Compound, Space group, Case, Functional, E_surf [J/m2]
NiAl2O, "I-4m2, no. 119", (001) slab, ML-r2SCAN, 0.38
PbTaS2, "P63/mmc, no. 194", (20-21) slab, ML-r2SCAN+rVV10, 1.09
Nb4Mo3Al, Pmmm, (112) surface, ML-r2SCAN, 2.55
HoPdTl, "P-62m, no. 189", (11-21) slab, ML-r2SCAN, 1.04